Machine-learning estimates, not calculations

We ran ML-HSE06 hybrid DFT on a vacancy of Ga next to interstitial Be in β-Ga2O3 (space group C2/m) (remark: shallow levels aren't counted) and found that its (2+/+) defect level below the bottom of the conduction band is 3.41 eV. We ran ML-estimated HSE06 hybrid DFT on In on Hf's site next to Si on O's site in monoclinic HfO2 (space group P21/c) (remark: shallow levels aren't counted) and found that its (+/-) defect level below the bottom of the conduction band is 2.48 eV. We ran surrogate HSE06 hybrid DFT on Be_Ga-N_i in GaN (remark: shallow levels aren't counted) and found that its (+/0) defect level below the bottom of the conduction band is 2.17 eV. We ran surrogate HSE06 hybrid DFT on F_O-Li_Ti in rutile TiO2 (remark: shallow levels aren't counted) and found that its (0/2-) defect level below the bottom of the conduction band is 2.54 eV.